Surrogate-model predictions for known or invented materials:

## triclinic Cs6H24C36ClF13 [#1]
ML-r2SCAN+rVV10 results
predicted band gap: 2.73 eV

## junction between Al0.25Ga0.75N and In0.0625Al0.9375N (substrate: GaN(0001))
ML-HSE06 + SOC results
remark: this method failed a lab check
hole barrier from the first layer into the second: 0.34 eV

## tungsten diboride (10-12) on a tantalum oxynitride (100) substrate
ML-r2SCAN+rVV10 with HSE06 band edges results
remark: this method failed a lab check
electron barrier: 0.41 eV

## triclinic K2Zn(H2P2O7)2·2H2O [#2], vanadium substitutional on zinc, in the growth that favours it most
ML-r2SCAN with HSE06 band edges results
remark: further charges may be stable
formation energy with Fermi level in mid gap: 0.60 eV

## junction between sodium niobate and lanthanum aluminate (substrate: K0.5Na0.5TaO3(001))
an ML model of a dielectric-dependent hybrid + SOC results
remark: this method failed a lab check
hole barrier from the first layer into the second: 0.00 eV

## triclinic NiZrSnO6 [#1], (1-10) surface plane
ML-r2SCAN+U results
ionization potential: 6.95 eV

## orthorhombic Gd2Ni2Sn [#71], (001) surface plane
ML-RPBE results
adsorption energy of H by RPBE: -0.32 eV

## trigonal ReSi2O6 [#162]
ML-r²SCAN results
static dielectric constant: 12.2